Machine-learning estimates, not calculations

tantalum nitride (101̄0) [P6̄2m]/spinel zinc rhodium oxide (111) was studied in ML-predicted r2SCAN+rVV10 (remark: this method failed a lab check: work of separation), where its work of separation equals 4.21 J/m². Within ML-predicted r2SCAN+rVV10, α-Tl(0001)/hexagonal Hf₅Ge₃(101̄1) is found to have a work of separation of 1.78 J/m². Within ML-predicted r2SCAN+rVV10, Ir(001) on LaInO3(010) (orthorhombic perovskite structure) (remark: this method failed a lab check: a work of adhesion's change between two substrates) is found to have a work of separation of 2.48 J/m². Within ML-predicted r2SCAN+rVV10, rhombohedral barium hexafluorogermanate (011̄2)/monoclinic lanthanum oxyorthosilicate (101̄) is found to have a work of separation of 0.9 J/m². Within ML-predicted r2SCAN+rVV10, zinc-blende boron nitride (110)/orthorhombic red lead (100) is found to have a work of separation of 0.89 J/m². hexagonal actinium chloride (101̄0)/cubic cesium tellurium bromide (111) was studied in ML-predicted r2SCAN+rVV10, where its work of separation equals 0.21 J/m². Within ML-predicted r2SCAN+rVV10, α-Ga(001)/trigonal tellurium(101̄0) (remark: this method failed a lab check: work of separation) is found to have a work of separation of 0.47 J/m². Fm-3m Rh(110) on C2/c Cu6Sn5(001) was studied in ML-predicted r2SCAN+rVV10, where its work of separation equals 3.8 J/m².